amorphous Bi25Sb16Se59 by ML-r²SCAN with HSE06's shift (remark: a learned potential made the glass; this method failed a lab check) -> predicted Tauc gap 1.4 eV
amorphous Si67Ba17Ni13Al3 oxynitride with 41% N by ML-r²SCAN with HSE06's shift (remark: a learned potential made the glass; this method failed a lab check) -> predicted Tauc gap 4.1 eV
amorphous 46La₂O₃-36.5ZrO₂-17.5GeO₂ (mol%) by ML-r²SCAN with HSE06's shift (remark: a learned potential made the glass; this method failed a lab check) -> predicted Tauc gap 5.2 eV
amorphous 94.2SiO₂-5.8Li₂O (mol%) by ML-r²SCAN with HSE06's shift (remark: a learned potential made the glass; this method failed a lab check) -> predicted Tauc gap 7.6 eV